Surrogate-model predictions

{"formula": "film of hexagonal NbN(10-12) on KH(110)", "xc": "ML-estimated r2SCAN+rVV10", "remark": "this method failed a lab check: work of separation", "work of interfacial separation [J/m2]": 1.78}
{"formula": "film of ZrAl3(101) on HfS3(001)", "xc": "ML-estimated r2SCAN+rVV10", "remark": "this method failed a lab check: work of separation", "work of interfacial separation [J/m2]": 1.65}
{"formula": "film of Sr3SnO(110) on Ni(110)", "xc": "ML-estimated r2SCAN+rVV10", "work of interfacial separation [J/m2]": 1.93}
{"formula": "film of hexagonal MoS2(0001) on CdF2(110)", "xc": "ML-estimated r2SCAN+rVV10", "work of interfacial separation [J/m2]": 0.32}
{"formula": "F-43m InAs(110) on I4/mcm Ba3SiO5(112)", "xc": "ML-estimated r2SCAN+rVV10", "work of interfacial separation [J/m2]": 0.63}
{"formula": "film of RuO2(100) on cubic CdSe(100)", "xc": "ML-estimated r2SCAN+rVV10", "remark": "this method failed a lab check: work of separation", "work of interfacial separation [J/m2]": 0.52}
{"formula": "film of Rh2P(111) on Na2HgO2(001)", "xc": "ML-estimated r2SCAN+rVV10", "remark": "this method failed a lab check: work of separation", "work of interfacial separation [J/m2]": 0.72}
{"formula": "film of TaP(103) on Bi3Se4(0001)", "xc": "ML-estimated r2SCAN+rVV10", "work of interfacial separation [J/m2]": 0.78}
{"formula": "film of V3B4(110) on TaMoN(001)", "xc": "ML-estimated r2SCAN+rVV10", "work of interfacial separation [J/m2]": 3.64}
{"formula": "film of rhombohedral Ga2O3(10-11) on CaO(100)", "xc": "ML-estimated r2SCAN+rVV10", "work of interfacial separation [J/m2]": 1.2}
{"formula": "film of Ru(0001) on Ti3AlC(111)", "xc": "ML-estimated r2SCAN+rVV10", "work of interfacial separation [J/m2]": 5.33}
{"formula": "film of LaTe(100) on VNi3(001)", "xc": "ML-estimated r2SCAN+rVV10", "work of interfacial separation [J/m2]": 2.35}